Formula & Functional & Remark & Effective work function [eV] \\
\hline
amorphous ZrO$_2$–GaMg interface & ML-r2SCAN & a learned potential made the glass; this method failed a lab check & 3.56 \\
crystalline Hf3V on amorphous Al2O3 with 2 O/nm² between them & ML-r2SCAN & a learned potential made the glass; this method failed a lab check & 3.58 \\
amorphous Al$_2$O$_3$–Pt$_3$Mg interface, interfacial oxygen 4.5 nm⁻² & ML-r2SCAN & a learned potential made the glass; this method failed a lab check & 5.42 \\
amorphous Al$_2$O$_3$–RuV interface & ML-r2SCAN & a learned potential made the glass; this method failed a lab check & 4.14 \\
amorphous SiO$_2$–W$_3$Pt interface & ML-r2SCAN & a learned potential made the glass; this method failed a lab check & 4.39 \\
Rh3W on amorphous HfSiO4 & ML-r2SCAN & a learned potential made the glass; this method failed a lab check & 4.68 \\
amorphous ZrO$_2$–W$_3$Ir interface, interfacial oxygen 7 nm⁻² & ML-r2SCAN & a learned potential made the glass; this method failed a lab check & 4.64 \\
crystalline NiRh on amorphous HfSiO4 & ML-r2SCAN & a learned potential made the glass; this method failed a lab check & 5.04 \\
amorphous ZrO$_2$–Fe$_3$Pb interface & ML-r2SCAN & a learned potential made the glass; this method failed a lab check & 4.36 \\
amorphous Al$_2$O$_3$–crystalline MoTcC$_2$ interface, interfacial oxygen 7 nm⁻² & ML-r2SCAN & a learned potential made the glass; this method failed a lab check & 5.04 \\
amorphous ZrO$_2$–crystalline Zr$_3$PdC$_4$ interface, interfacial oxygen 2 nm⁻² & ML-r2SCAN & a learned potential made the glass; this method failed a lab check & 3.59 \\
Al3Tc on amorphous ZrO2 & ML-r2SCAN & a learned potential made the glass; this method failed a lab check & 3.66 \\
crystalline Ta3MoN4 on amorphous Al2O3 & ML-r2SCAN & a learned potential made the glass; this method failed a lab check & 5.09 \\
amorphous HfSiO$_4$–largely disordered SrLa interface & ML-r2SCAN & a learned potential made the glass; this method failed a lab check & 3.57 \\
amorphous ZrO$_2$–crystalline TiZrC$_2$ interface, interfacial oxygen 4.5 nm⁻² & ML-r2SCAN & a learned potential made the glass; this method failed a lab check & 3.52 \\
amorphous HfO$_2$–largely disordered NbPt interface, interfacial oxygen 4.5 nm⁻² & ML-r2SCAN & a learned potential made the glass; this method failed a lab check & 4.40 \\
amorphous SiO$_2$–Au$_3$Ti interface & ML-r2SCAN & a learned potential made the glass; this method failed a lab check & 4.33 \\
amorphous ZrO$_2$–BeCr interface & ML-r2SCAN & a learned potential made the glass; this method failed a lab check & 3.90 \\
amorphous Al$_2$O$_3$–Mn$_3$W interface & ML-r2SCAN & a learned potential made the glass; this method failed a lab check & 4.14 \\
amorphous Al$_2$O$_3$–AgHf interface & ML-r2SCAN & a learned potential made the glass; this method failed a lab check & 3.78 \\
amorphous Al$_2$O$_3$–Ga$_3$Zr interface, interfacial oxygen 7 nm⁻² & ML-r2SCAN & a learned potential made the glass; this method failed a lab check & 4.60 \\
amorphous Al$_2$O$_3$–crystalline TaWN$_2$ interface & ML-r2SCAN & a learned potential made the glass; this method failed a lab check & 4.83 \\
amorphous HfO$_2$–crystalline Au$_3$WN$_4$ interface & ML-r2SCAN & a learned potential made the glass; this method failed a lab check & 4.54 \\
amorphous Al$_2$O$_3$–IrPb interface & ML-r2SCAN & a learned potential made the glass; this method failed a lab check & 4.12 \\